Neural-network predictions for possibly hypothetical materials (not first-principles results):

formula & symmetry & functional & result \\
\hline
CrPd$_9$Ge$_2$ (chromium palladium germanide) & No. 123 & ML-DFT (r2SCAN) & plasmonic quality factor −ε$_1$/ε$_2$ at 633 nm 0.22 \\
Sn-Rh-Pt-Ga compound Sn$_3$RhPt$_2$Ga$_3$ & No. 189 & ML-DFT (r2SCAN) & reflectance at the dip minimum 53.7 % \\